A fitted model's guesses (not first-principles results)

- ThRh₃(110) contact to ZnAl₂Se₄(001): ML-r2SCAN+rVV10 with HSE06 band edges (remark: this method failed a lab check) Schottky barrier Φn 1.53 eV